Neural-network predictions for materials that may not exist:

Cs3Cu2PdF9 in P4/mmm | ML-HSE06 | predicted band gap: 2.7 eV
Fe$_2$MnMgF$_9$ in C2/c | ML-HSE06 | predicted band gap: 2.3 eV
Mo$_4$Co$_{24}$V$_3$Ti in P$\bar{6}$2m | ML-HSE06 | predicted band gap: 0.0 eV
Sn$_5$Zn$_3$Mg$_2$As$_6$P$_4$ in I$\bar{4}$2d | ML-DD-r²SCANH with spin-orbit coupling | predicted band gap: 1.1 eV
K8Ca3CdI16 in R3m | ML-G0W0 with spin-orbit coupling | predicted band gap: 5.0 eV
Gd$_2$Ba$_2$O$_5$ in Cm | ML-HSE06 | predicted band gap: 4.3 eV
PdFrH in Cmcm | ML-HSE06 | predicted band gap: 1.8 eV
Bi$_5$GaSb$_3$Te$_3$ in Fmmm | ML-HSE06 | predicted band gap: 0.0 eV
Mo$_2$S$_5$ in C2/m | ML-HSE06 | predicted band gap: 1.1 eV
Ag$_3$NpCsS$_6$ in Amm2 | ML-HSE06 | predicted band gap: 0.1 eV
CsLi2Cd2I7 in I-42m | ML-HSE06 | predicted band gap: 3.6 eV
Ga38YN39 in P31m | ML-HSE06 | predicted band gap: 3.1 eV